Surrogate-model predictions

Formula  Space group  System  Theory  Binding energy of the complex formed via v_O(-2) + Cu_i(-3) → v_O–Cu_i(-5) [eV]
HfO2  Pca21  complex of interstitial Cu and a vacancy left by a missing O atom at nearest-neighbour separation  ML-estimated HSE06  1.15